crystal	symmetry	method	elastic constant C66 [GPa]
Sr5Ge2Ga	No. 140	ML-r2SCAN	25.8
ScLaZn2	Pmmn	ML-r2SCAN	37.3
Y11Hf2Fe2Rh10	No. 123	ML-r2SCAN	42.0
SrCa2Co9	No. 123	ML-r2SCAN	42.9
AuAs2	No. 14	ML-r2SCAN	23.8
YPtGeAs	No. 8	ML-r2SCAN	40.3
La2PdPt3Si4	No. 115	ML-r2SCAN	34.4
SrGa2SiS6	No. 1	ML-r2SCAN	17.8
Sr4TbTe5	I4/m	ML-r²SCAN+rVV10	28.2
Sr2La4Ge12Pt3Rh9	No. 25	ML-r2SCAN	60.0
NaCrV4O12	No. 2	ML-r²SCAN+U	36.7
TaLi14Mo	No. 87	ML-r2SCAN	16.7
Mn2Pd5TaSb2	No. 127	ML-r2SCAN	40.9
SrLi4Pt2	No. 136	ML-r2SCAN	30.3
ZrVAl	No. 129	ML-r2SCAN	103.7
Y4GaAsSb2	P2/m	ML-r2SCAN	39.1